At the ML-r²SCAN level, orthorhombic La2RhGe [No. 38] shows an estimated band gap of 0.00 eV. At the ML-HSE level, hexagonal KCa(CO3)F (potassium calcium carbonate fluoride) [No. 188] shows an electronic permittivity of 2.24.